Compound & Space group & System & Functional & Remark & Result \\
\hline
Na2MgGaF7 & Imma & - & ML-HSE06 & - & estimated electronic band gap 8.22 eV \\
Sc$_{8}$C$_{3}$ON$_{3}$ & R-3m, No. 166 & - & ML-r²SCAN & - & ρ(300 K) 27.9 μΩ cm \\
Li$_{4}$BeF$_{6}$ & Cc, No. 9 & $\mathrm{F_{i}}$ center & ML-r2SCAN with HSE06 band edges & further charges may be stable & (0/-) thermodynamic transition level above the valence band edge 3.20 eV \\
Li$_{2}$CuMnO$_{4}$ & P2/m, No. 10 & - & ML-r2SCAN+U & - & effective mass (holes) 2.63 m_e \\